Properties predicted by machine learning (not simulated directly)

## monoclinic Dy₂Mg₅Se₅S₃ (space group Cc)
ML-r2SCAN with spin–orbit coupling results
valence-band spin-splitting energy: 0.03 meV